tetragonal ordered Ga0.5Al0.5P [P-4m2, #115], Ti atom occupying an Al lattice site (Ti_Al), in the growth limit that most favours this defect / ML-r²SCAN with HSE06 band edges (remark: further charges may be stable) / defect formation energy at the valence band maximum (q = -1): 3.85 eV